Surrogate-model predictions

## Sb₂Te(0001) deposited on cobalt disilicide (110)
surrogate r2SCAN+rVV10 results
work of separation: 1.26 J/m²